Surrogate-model predictions

At the ML-predicted r2SCAN+rVV10 level, rutile RuO2 (110) grown on trigonal HfS2 (0001) (remark: this method failed a lab check: work of separation) shows a work of separation of 0.37 J/m².
According to ML-predicted r2SCAN+rVV10, orthorhombic YCuS2 (001) grown on cubic Cs2TeBr6 (111) has a work of separation of 0.33 J/m².
According to ML-predicted r2SCAN+rVV10, Pm-3n V3Sn(100) on C2/c BiVO4(010) (remark: this method failed a lab check: work of separation) has a work of separation of 2.72 J/m².
At the ML-predicted r2SCAN+rVV10 level, hexagonal Zr (10-11) grown on rock-salt InTe (111) shows a work of separation of 2.44 J/m².
At the ML-predicted r2SCAN+rVV10 level, trigonal Ta2C (01-11) grown on orthorhombic OsP2 (001) (remark: this method failed a lab check: work of separation) shows a work of separation of 3.47 J/m².
According to ML-predicted r2SCAN+rVV10, tetragonal CoSn2 (101) grown on orthorhombic CrB (111) has a work of separation of 2.34 J/m².
According to ML-predicted r2SCAN+rVV10, rhombohedral Ga2O3 (10-11) grown on orthorhombic BaI2 (001) has a work of separation of 0.71 J/m².
According to ML-predicted r2SCAN+rVV10, Fm-3m Co2FeAl(111) on Fm-3m Ag(100) has a work of separation of 2.56 J/m².
According to ML-predicted r2SCAN+rVV10, cubic TmMg (100) grown on cubic RuSi (100) (remark: this method failed a lab check: work of separation) has a work of separation of 3.66 J/m².
At the ML-predicted r2SCAN+rVV10 level, β-Ta2N (0001) grown on hexagonal MoS2 (0001) (remark: this method failed a lab check: work of separation) shows a work of separation of 2.8 J/m².
At the ML-predicted r2SCAN+rVV10 level, hexagonal ZrB2 (11-20) grown on orthorhombic Pd2B (101) shows a work of separation of 3.47 J/m².
At the ML-predicted r2SCAN+rVV10 level, Pd(111) on Ti5Si3(10−10) (Mn5Si3 structure) (remark: this method has passed no lab check, and failed one on pairs that react) shows a work of separation of 4.81 J/m².
At the ML-predicted r2SCAN+rVV10 level, orthorhombic TiGe2 (111) grown on rhombohedral Al2O3 (0001) (remark: this method failed a lab check: work of separation) shows a work of separation of 0.68 J/m².
At the ML-predicted r2SCAN+rVV10 level, rhombohedral CuInO2 (11-20) grown on cubic CdS (100) shows a work of separation of 0.91 J/m².
At the ML-predicted r2SCAN+rVV10 level, the Ti-terminated orthorhombic perovskite-type CaTiO3 (010)/Al (111) interface (remark: this method failed a lab check: a work of adhesion's change between two substrates) shows a work of separation of 1.46 J/m².
At the ML-predicted r2SCAN+rVV10 level, rhombohedral Bi (01-12) grown on cubic V3Si (110) shows a work of separation of 2.98 J/m².